A fitted model's guesses for known or invented materials

## Zr2V9O22 in Cc
ML-r2SCAN+U results
formation energy: -2.67 eV/atom

## NaAsF₆·3H₂O in P6₃mc
ML-r2SCAN and r2SCAN+rVV10 results
electronic permittivity: 1.98

## HoCu3Ge2 in P6422, Ho and Cu on each other's sites, charge: 0
ML-r²SCAN results
energy to exchange two nearby atoms: 2.81 eV

## Ge₂PtRb₂Te₉Tl₂ in P4/mbm
ML-r2SCAN+rVV10 results
bulk modulus: 23.5 GPa

## Na(110) on Ga2O3(0001) (corundum structure)
ML-r2SCAN+rVV10 results
remark: this method failed a lab check
work of separation: 1.50 J/m²

## PuMo2Si2C in P4/mmm, neutral C vacancy, C-rich
ML-r²SCAN results
formation energy: 1.13 eV

## Rh₁₈Si₈Zn₁₁ in P4/mbm
ML-r²SCAN results
predicted band gap: 0.00 eV

## non-crystalline Bi₉Sb₂₂Se₅₉Te₁₀
ML-r2SCAN+rVV10 results
remark: a learned potential made the glass
formation energy: -0.13 eV/atom

## Pd(Ga) alloy at 600 K
ML-r²SCAN results
free energy of segregation to grain boundaries: -0.25 eV

## ordered LiZn₂.₂₅Cd₀.₇₅GaS₅ in Pm
ML-r²SCAN results
electronic permittivity by r2SCAN: 5.14

## TaRh₃ contact to O-terminated diamond(100)
ML-r2SCAN with HSE06 band edges results
remark: this method failed a lab check
electron barrier: 3.25 eV

## In₂SrTh in P4/mmm
ML-r²SCAN results
formation energy: -0.45 eV/atom

## amorphous Bi67Al33 oxide
ML-r2SCAN+rVV10 results
remark: a learned potential made the glass
Young's modulus: 57 GPa

## O₅RbTiU(110) surface in C2/c
ML-r2SCAN+U+rVV10 results
ionization energy: 4.26 eV

## Ga₂I₅La₄N in C2/m
ML-r2SCAN+rVV10 results
bulk modulus: 24.4 GPa

## R-3 Ba2BiSbO6(11-20) on F-43m SiC(110)
ML-r2SCAN+rVV10 with HSE06 band edges results
valence offset (film less substrate): -0.23 eV